Machine-learning estimates, not calculations

According to surrogate r2SCAN+rVV10, I4/m Ta4N5(001) on Pa-3 MgTe2(100) (remark: this method failed a lab check: work of separation) has an interface separation energy of 1.01 J/m^2.
At the surrogate r2SCAN+rVV10 level, ZnSe2 (110) covered by TiTc (100) (remark: this method failed a lab check: work of separation) shows an interface separation energy of 3.26 J/m^2.
According to surrogate r2SCAN+rVV10, Rh (100) covered by Hf5Te4 (110) has an interface separation energy of 2.92 J/m^2.
At the surrogate r2SCAN+rVV10 level, NiSb (10-11) covered by SrSn (111) shows an interface separation energy of 1.85 J/m^2.
At the surrogate r2SCAN+rVV10 level, SrMoO4 (001) covered by SrTiN2 (001) shows an interface separation energy of 0.81 J/m^2.
According to surrogate r2SCAN+rVV10, MgSc2S4 (100) covered by Si (100) has an interface separation energy of 1.37 J/m^2.
At the surrogate r2SCAN+rVV10 level, ScAuSn (110) covered by HfIr3 (110) (remark: this method failed a lab check: work of separation) shows an interface separation energy of 4.03 J/m^2.
At the surrogate r2SCAN+rVV10 level, BeTe (110) covered by Co2FeAl (111) (remark: this method failed a lab check: work of separation) shows an interface separation energy of 1.77 J/m^2.
According to surrogate r2SCAN+rVV10, the Al (001)–ZnGa2O4 (001) interface (remark: this method failed a lab check: a work of adhesion's change between two substrates) has a work of interfacial separation per unit area of 1.46 J/m^2.
At the surrogate r2SCAN+rVV10 level, YAg (111) covered by HfB12 (111) shows an interface separation energy of 3.75 J/m^2.
At the surrogate r2SCAN+rVV10 level, NaNO3 (0001) covered by RuP2 (010) shows an interface separation energy of 1.35 J/m^2.
According to surrogate r2SCAN+rVV10, the Ag (111)–LiYF4 (112) interface (remark: this method failed a lab check: a work of adhesion's change between two substrates) has a work of interfacial separation per unit area of 0.37 J/m^2.
According to surrogate r2SCAN+rVV10, TmMg (110) covered by CuS (0001) has an interface separation energy of 3.42 J/m^2.
According to surrogate r2SCAN+rVV10, BaNbO3 (111) covered by V2C (010) has an interface separation energy of 3.3 J/m^2.
At the surrogate r2SCAN+rVV10 level, NiAs (10-11) covered by Cd (0001) shows an interface separation energy of 1.67 J/m^2.
According to surrogate r2SCAN+rVV10, the Au (111)–C-terminated W2C (110) interface (remark: this method has passed no lab check, and failed one on pairs that react) has a work of interfacial separation per unit area of 2.29 J/m^2.
According to surrogate r2SCAN+rVV10, BaMoO3 (100) covered by NbIr (100) has an interface separation energy of 3.9 J/m^2.
According to surrogate r2SCAN+rVV10, Ca3BN3 (110) covered by NbGe2 (10-11) (remark: this method failed a lab check: work of separation) has an interface separation energy of 1.58 J/m^2.
According to surrogate r2SCAN+rVV10, the Pd (001)–TeO2 (101) interface (remark: this method failed a lab check: a work of adhesion's change between two substrates) has a work of interfacial separation per unit area of 1.11 J/m^2.
According to surrogate r2SCAN+rVV10, ZrPtGe (101) covered by ErAs (100) has an interface separation energy of 1.9 J/m^2.
According to surrogate r2SCAN+rVV10, BAs (110) covered by YSi (001) (remark: this method failed a lab check: work of separation) has an interface separation energy of 1.4 J/m^2.
At the surrogate r2SCAN+rVV10 level, LaNi2 (110) covered by V2AlC (10-10) shows an interface separation energy of 2.62 J/m^2.
According to surrogate r2SCAN+rVV10, SrZnO2 (100) covered by YOF (0001) has an interface separation energy of 0.46 J/m^2.
According to surrogate r2SCAN+rVV10, LaAsTe (001) covered by tetragonal PbTiO3 (100) has an interface separation energy of 1.47 J/m^2.
According to surrogate r2SCAN+rVV10, AuSn (0001) covered by AuSn4 (001) has an interface separation energy of 1.67 J/m^2.
At the surrogate r2SCAN+rVV10 level, W5Si3 (101) covered by Pa (110) shows an interface separation energy of 4.22 J/m^2.
At the surrogate r2SCAN+rVV10 level, BaZnOS (110) covered by Bi2O2Te (101) shows an interface separation energy of 0.97 J/m^2.
According to surrogate r2SCAN+rVV10, P-6m2 WC(10-10) on Imma NiFe2O4(100) [spinel (110)] (remark: this method failed a lab check: work of separation) has an interface separation energy of 1.55 J/m^2.
At the surrogate r2SCAN+rVV10 level, P6422 TaSi2(0001) on P-3m1 Tm2O2S(0001) (remark: this method failed a lab check: work of separation) shows an interface separation energy of 1.77 J/m^2.
According to surrogate r2SCAN+rVV10, ZrTe5 (021) covered by Nb4O5 (100) has an interface separation energy of 1.63 J/m^2.
At the surrogate r2SCAN+rVV10 level, NdTe (100) covered by PtGe2 (010) shows an interface separation energy of 1.38 J/m^2.
According to surrogate r2SCAN+rVV10, Se (10-10) covered by BaMg2As2 (0001) has an interface separation energy of 0.57 J/m^2.